ML estimates for possibly hypothetical materials.

With ML-r2SCAN+rVV10, we obtain for La2Pd2Bi (space group P4/mbm) a first (lowest) plasmon energy of 11.8 eV. With ML-r2SCAN, we obtain for La8Te4Pt5 (space group P3) a first (lowest) plasmon energy of 12.1 eV. Calculations on PtAuIn4 (space group P4/mmm) with ML-r2SCAN yield a first (lowest) plasmon energy of 11.8 eV. Calculations on AsP2Au3 (space group P4bm) with ML-r2SCAN yield a first (lowest) plasmon energy of 14.7 eV. With ML-r2SCAN, we obtain for HfSc4NbB12 (space group Cmmm) a first (lowest) plasmon energy of 20.9 eV. Calculations on La3Mn7Ga4 (space group C2/m) with ML-r2SCAN yield a first (lowest) plasmon energy of 13.5 eV. With ML-r2SCAN, we obtain for Zn10Ni4RuRh (space group I4/mmm) a first (lowest) plasmon energy of 13.9 eV. Calculations on TiAuP (space group Pnma) with ML-r2SCAN yield a first (lowest) plasmon energy of 18.0 eV. With ML-r2SCAN, we obtain for Ta2AgGa3 (space group Cm) a first (lowest) plasmon energy of 16.9 eV. Calculations on Sc5Zr5Ga6 (space group Imm2) with ML-r2SCAN yield a first (lowest) plasmon energy of 15.0 eV. With ML-r2SCAN, we obtain for Sr3Ca3SbAu5 (space group C2/m) a first (lowest) plasmon energy of 9.9 eV. Calculations on Ba10Al3Ge7 (space group P6_3/mcm) with ML-r2SCAN yield a first (lowest) plasmon energy of 10.0 eV. With ML-r2SCAN, we obtain for Lu3Pt4 (space group R-3) a first (lowest) plasmon energy of 13.2 eV. With ML-r2SCAN, we obtain for NdCoInN (space group I-43m) a first (lowest) plasmon energy of 13.0 eV. With ML-r2SCAN, we obtain for Ta4W3Ru (space group Pmmm) a first (lowest) plasmon energy of 21.7 eV. Calculations on Sc8P (space group I4/mmm) with ML-r2SCAN yield a first (lowest) plasmon energy of 14.0 eV. With ML-r2SCAN+rVV10, we obtain for MgPdIn3 (space group P2_1/c) a first (lowest) plasmon energy of 11.6 eV. With ML-r2SCAN+rVV10, we obtain for Cs2U3As3F2 (space group C2/m) a first (lowest) plasmon energy of 11.1 eV. With ML-r2SCAN, we obtain for Sr2CaPd6Pt3 (space group R-3m) a first (lowest) plasmon energy of 9.2 eV. Calculations on SrAl2Ga2SnAu3 (space group Cm) with ML-r2SCAN yield a first (lowest) plasmon energy of 12.8 eV. With ML-r2SCAN, we obtain for Ho2GaSi (space group P21/m) a first (lowest) plasmon energy of 14.7 eV. With ML-r2SCAN, we obtain for PrOs4Si2 (space group Cmmm) a first (lowest) plasmon energy of 18.7 eV. Calculations on MnNi4Pt5 (space group Pmmm) with ML-r2SCAN yield a first (lowest) plasmon energy of 22.3 eV. With ML-r2SCAN, we obtain for NiSn14Ru (space group Im-3m) a first (lowest) plasmon energy of 13.8 eV. Calculations on Sc6TiSb2 (space group P-62m) with ML-r2SCAN yield a first (lowest) plasmon energy of 14.9 eV. Calculations on Lu5Si9Ge6 (space group Pm-3m) with ML-r2SCAN yield a first (lowest) plasmon energy of 17.5 eV. Calculations on La2Cu4GaSi3 (space group P-4m2) with ML-r2SCAN yield a first (lowest) plasmon energy of 14.5 eV. Calculations on Ba2Mn6PB (space group R-3m) with ML-r2SCAN yield a first (lowest) plasmon energy of 11.9 eV. Calculations on Hf2CuTe2 (space group R-3m) with ML-r2SCAN+rVV10 yield a first (lowest) plasmon energy of 17.2 eV. Calculations on SrCaRhCu (space group Amm2) with ML-r2SCAN yield a first (lowest) plasmon energy of 6.7 eV. With ML-r2SCAN, we obtain for Zr7In3 (space group P-62m) a first (lowest) plasmon energy of 14.8 eV. With ML-r2SCAN, we obtain for BaZnSi3 (space group I4mm) a first (lowest) plasmon energy of 13.0 eV.